Rough figures, taken from calculations and perturbed at random

approximate HSE06 gives Al occupying one Si site directly beside the O_N substitutional defect in sinoite (Si2N2O) a binding energy (positive if they attract) (Al_Si(0) + O_N(+1) → Al_Si–O_N(+1)) of 0.48 eV.
approximate HSE06 gives a Hf_Si substitution next to tin in place of one silicon atom in α-quartz SiO2 (P3221) a binding energy in the neutral charge state of -0.34 eV.
approximate HSE06 gives a vacancy of Hf next to a vacancy of O in HfSiO4 (I41/amd) (remark: v_Hf–v_O(-4) may not be converged; v_Hf(-4) may not be converged) a fixed-charge binding energy for v_Hf(-4) + v_O(0) → v_Hf–v_O(-4) of 1.4 eV.
approximate HSE06 gives a nearest-neighbor pair of the S vacancy and substitutional Re on the W sublattice in tungstenite (WS2) (P63/mmc) (remark: the donor level of Re_W is probably too deep) a defect-pair binding energy for Re_W(0) + v_S(-1) → Re_W–v_S(-1) of 1.44 eV.
approximate HSE06 gives Ti at a site normally held by Hf next to substitutional Sc on the Hf site in monoclinic HfO2 (remark: the host may rearrange around Sc_Hf(+1)) a binding energy (positive if they attract) (Fermi level at the host's own trapped hole's level) of 0.19 eV.
approximate HSE06 gives C at a B site beside a Be atom occupying a B site in cubic BN a binding energy evaluated at the conduction band's bottom of 0.06 eV.
approximate HSE06 gives a silicon atom occupying a zirconium site next to interstitial fluorine in monoclinic ZrO2 (remark: Si_Zr–F_i(+1) can rearrange into a lower defect; Si_Zr–F_i can rearrange into a lower defect; the host may rearrange around Si_Zr–F_i(+1); the host may rearrange around F_i(0); F_i can rearrange into a lower defect) a binding energy (positive if they attract) (Si_Zr(+1) + F_i(0) → Si_Zr–F_i(+1)) of 0.13 eV.
approximate HSE06 predicts that Ge on Al's site next to interstitial N in wurtzite AlN (remark: the host may rearrange around Ge_Al–N_i(-4); Ge_Al–N_i(-4) may not be converged) has a reaction energy gain for Ge_Al(-1) + N_i(-3) → Ge_Al–N_i(-4) of 0.34 eV.
approximate HSE06 predicts that Fe on Ga's site next to Zn on Ga's site in β-Ga2O3 has a fixed-charge binding energy for Fe_Ga(+1) + Zn_Ga(+1) → Fe_Ga–Zn_Ga(+2) of 0.18 eV.
approximate HSE06 gives the Ge_Al-Y_Al complex in alpha-Al2O3 a fixed-charge binding energy (q = -1) of 0.14 eV.
approximate HSE06 predicts that substitutional Ga on the As sublattice paired with N at an As site in zinc-blende GaAs has a pair binding energy at total charge 0 of 0.12 eV.
approximate HSE06 predicts that the Ti_Hf-H_i pair in HfZrO4 (Pc) (an ordered alloy) has a stabilization energy of the pair in Ti_Hf(0) + H_i(+1) → Ti_Hf–H_i(+1) of 0.32 eV.
approximate HSE06 predicts that substitutional Ge on the Si site and the H interstitial on neighbouring sites in beta-Si3N4 (P63/m) (remark: some electrons of Ge_Si–H_i(-3) may be the host's own) has a reaction energy gain for Ge_Si(-2) + H_i(-1) → Ge_Si–H_i(-3) of -0.96 eV.
approximate HSE06 predicts that a N atom at an interstitial site paired with interstitial O in 4H-SiC (P63mc) (remark: N_i–O_i can rearrange into a lower defect; N_i can rearrange into a lower defect) has a pair binding energy at total charge -1 of 1.42 eV.
approximate HSE06 predicts that a nitrogen atom occupying an oxygen site next to scandium replacing a magnesium atom in MgO (Fm-3m) has a fixed-charge binding energy for N_O(0) + Sc_Mg(+1) → N_O–Sc_Mg(+1) of -0.38 eV.
approximate HSE06 gives the nearest-neighbour pair of the Be_Ga substitutional defect and the Zn-on-Ga substitution in alpha-GaN (remark: the host may rearrange around Be_Ga–Zn_Ga(+1)) a complex binding energy with E_F at the valence band's top of 1.29 eV.
approximate HSE06 gives substitutional La on the Sr sublattice paired with Na replacing a Sr atom in tetragonal SrTiO3 (I4/mcm) (remark: sensitive to the host's soft mode; the perfect host can distort, which the reference lacks) a reaction energy gain for La_Sr(+1) + Na_Sr(-1) → La_Sr–Na_Sr(0) of -0.16 eV.
approximate HSE06 gives La on Ca's site next to a vacancy of Ca in fluorite CaF2 (remark: the host may rearrange around La_Ca–v_Ca(+1); the host may rearrange around v_Ca(0)) an association energy for La_Ca(+1) + v_Ca(0) → La_Ca–v_Ca(+1) of 0.63 eV.
approximate HSE06 predicts that a complex of a vacant In site and one Zn atom in place of a host Ga atom at nearest-neighbour separation in crystalline InGaZnO4, with Ga and Zn ordered in rows (remark: Zn_Ga–v_In can rearrange into a lower defect) has a binding energy of the pair in charge state -3 of -0.74 eV.
approximate HSE06 predicts that the nearest-neighbour pair of a vacant Si site and As at a site normally held by Si in silicon (remark: the host may rearrange around v_Si(-2)) has an energy lowering upon pairing, As_Si(+1) + v_Si(-2) → As_Si–v_Si(-1) of 1.63 eV.
approximate HSE06 predicts that a single In vacancy and a single Be atom replacing In on neighbouring sites in zinc-blende InP (remark: Be_In–v_In can rearrange into a lower defect; v_In can rearrange into a lower defect) has a binding energy (Fermi level at the conduction band's bottom) of -1.26 eV.
approximate HSE06 gives a complex of nitrogen replacing an oxygen atom and a vacancy on the oxygen site in cubic Sc2O3 (Ia-3) an energy lowering upon pairing, N_O(+2) + v_O(+2) → N_O–v_O(+4) of -0.79 eV.
approximate HSE06 gives a single O vacancy immediately neighbouring a single Sr atom replacing La in hexagonal La2O3 a defect-pair binding energy for Sr_La(-1) + v_O(+2) → Sr_La–v_O(+1) of 0.48 eV.
approximate HSE06 predicts that substitutional C on the O site and Ge on the In sublattice on neighbouring sites in bixbyite In2O3 (remark: the host may rearrange around C_O–Ge_In(+7); C_O–Ge_In(+7) may not be converged; C_O(+6) may not be converged) has a binding energy (positive if they attract) (C_O(+6) + Ge_In(+1) → C_O–Ge_In(+7)) of -1.38 eV.
approximate HSE06 predicts that a complex of a H_i interstitial and an extra, interstitial oxygen atom in cubic Y2O3 has a binding energy (positive if they attract) (H_i(+1) + O_i(+1) → H_i–O_i(+2)) of 0.02 eV.
approximate HSE06 predicts that the 1NN complex of one Cl atom in place of a host S atom with a single C atom replacing S in bulk 2H-MoS2 has a binding energy (positive if they attract) (C_S(0) + Cl_S(+1) → C_S–Cl_S(+1)) of -0.07 eV.
approximate HSE06 predicts that a H atom at an interstitial site beside an extra, interstitial C atom in diamond has a reaction energy gain for C_i(0) + H_i(+1) → C_i–H_i(+1) of 3.18 eV.
approximate HSE06 predicts that nitrogen substituting for selenium paired with a V_W vacancy in 2H-WSe2 (remark: N_Se–v_W(0) is lower with its parts further apart) has a reaction energy gain for N_Se(0) + v_W(0) → N_Se–v_W(0) of 0.19 eV.
approximate HSE06 gives Be substituting for Al paired with the Al vacancy in zinc-blende AlAs (remark: Be_Al–v_Al can rearrange into a lower defect; v_Al can rearrange into a lower defect) a binding energy of the complex formed via Be_Al(-1) + v_Al(-3) → Be_Al–v_Al(-4) of -1.15 eV.
approximate HSE06 predicts that the first-neighbour pair formed by Al on the Zn sublattice and Cl on the Te sublattice in zinc-blende ZnTe (remark: Al_Zn–Cl_Te(-2) can rearrange into a lower defect; the host may rearrange around Al_Zn–Cl_Te(-2); Al_Zn–Cl_Te can rearrange into a lower defect; the host may rearrange around Cl_Te(-1)) has a fixed-charge binding energy for Al_Zn(+1) + Cl_Te(-1) + 2 e⁻ → Al_Zn–Cl_Te(-2) of 0.92 eV.